Machine-learning estimates, not calculations

| formula | functional | remark | W$_{sep}$ [J/m²] |
|---|---|---|---|
| hexagonal Mn$_5$Ge$_3$(10$\bar{1}$0) covered by cubic hafnium dodecaboride (110) | surrogate r²SCAN+rVV10 | - | 3.66 |
| cubic calcium oxide (100) covered by cubic Mo$_3$Ge(100) | surrogate r²SCAN+rVV10 | this method failed a lab check: work of separation | 1.61 |
| Pnnm CrB4(001) on P42/m La2Pd2O5(110) | surrogate r²SCAN+rVV10 | this method failed a lab check: work of separation | 2.1 |
| tetragonal barium tungstate (101) covered by cubic cesium auride (110) | surrogate r²SCAN+rVV10 | - | 0.66 |
| tetragonal barium hydride iodide (001) covered by cubic RbHgF$_3$(100) | surrogate r²SCAN+rVV10 | - | 0.83 |
| tetragonal calcium peroxide (001) covered by hexagonal SrP(10$\bar{1}$0) | surrogate r²SCAN+rVV10 | - | 1.94 |
| Pnma Ir2Si(010) on Pm-3m LaCd(110) | surrogate r²SCAN+rVV10 | - | 3.59 |
| tetragonal VNi$_3$(101) covered by cubic YAg(110) | surrogate r²SCAN+rVV10 | - | 3.61 |
| tetragonal Nb$_3$Si$_2$(110) covered by cubic PdCu$_3$(100) | surrogate r²SCAN+rVV10 | - | 3.88 |
| I4/mmm TaNi2(001) on I4/mmm Y2BiO2(101) | surrogate r²SCAN+rVV10 | - | 1.98 |
| tetragonal RuIn$_3$(101) covered by tetragonal Hf$_3$Ge$_2$(110) | surrogate r²SCAN+rVV10 | this method failed a lab check: work of separation | 3.1 |
| orthorhombic zirconium monosilicide (010) covered by tetragonal NbRu(101) | surrogate r²SCAN+rVV10 | - | 3.96 |
| cubic VIr$_3$(100) covered by cubic lanthanum monosulfide (100) | surrogate r²SCAN+rVV10 | - | 2.68 |
| hexagonal LaGa$_2$(10$\bar{1}$1) covered by cubic gold(100) | surrogate r²SCAN+rVV10 | - | 2.61 |
| cubic palladium(111) covered by tetragonal NbRu(101) | surrogate r²SCAN+rVV10 | - | 4.78 |
| P4/mmm Sr2Nb5O9(001) on Pm-3m HfRu(100) | surrogate r²SCAN+rVV10 | - | 2.48 |
| orthorhombic palladium diselenide (001) covered by hexagonal PtSn(10$\bar{1}$0) | surrogate r²SCAN+rVV10 | this method failed a lab check: work of separation | 0.71 |
| nickel(001) in contact with strontium stannate (001) | surrogate r²SCAN+rVV10 | this method failed a lab check: a work of adhesion's change between two substrates | 2.3 |
| I-42d CdSnAs2(110) on F-43m CdS(110) | surrogate r²SCAN+rVV10 | - | 1.15 |
| rhombohedral Ba$_2$NF(10$\bar{1}$4) covered by cubic dirhodium phosphide (100) | surrogate r²SCAN+rVV10 | this method failed a lab check: work of separation | 2.51 |
| tantalum(110) in contact with iridium monosilicide (011) | surrogate r²SCAN+rVV10 | this method has passed no lab check, and failed one on pairs that react | 4.44 |
| orthorhombic lanthanum chromite (001) covered by orthorhombic Hf$_3$AlN(010) | surrogate r²SCAN+rVV10 | this method failed a lab check: work of separation | 3.32 |
| Y(0001) on Sr-ended SrHfO3(101) (orthorhombic perovskite structure) | surrogate r²SCAN+rVV10 | this method failed a lab check: a work of adhesion's change between two substrates | 1.4 |
| I-4 ZnIn2Te4(001) on I-42d AgGaSe2(101) | surrogate r²SCAN+rVV10 | - | 0.58 |